Predictions of a model fitted to DFT for known or invented materials

Task: estimate the ML-r²SCAN, from the Fermi surface result for Ba₂Ir₂Ge (Immm, orthorhombic).
Answer: mean plasma frequency 3.72 eV

Q: What does ML-DFT (r2SCAN) give for Ac₃La₉Mn₄Si₂₀ (Fdd2, orthorhombic)?
A: The plasma frequency is 1.30 eV.

Task: estimate the ML-DFT (r2SCAN) result for SrCaIr₂ (Amm2, orthorhombic).
Answer: plasma frequency 3.21 eV

Task: estimate the ML-DFT (r2SCAN) result for Ba₅Zn₂Al (I4/mcm, tetragonal).
Answer: plasma frequency 1.71 eV

Task: estimate the ML-DFT (r2SCAN) result for Nb5Ge (Cm).
Answer: plasma frequency 3.37 eV

Task: estimate the ML-DFT (r2SCAN) result for MnMoZn₂ (P4/mmm, tetragonal).
Answer: plasma frequency 4.28 eV

Q: What does ML-DFT (r2SCAN) give for Mn₄ScRh₅ (P4/mmm, tetragonal)?
A: The plasma frequency is 3.93 eV.

Q: What does ML-DFT (r2SCAN) give for SiP₄ (P2₁/c, monoclinic)?
A: The plasma frequency is 2.06 eV.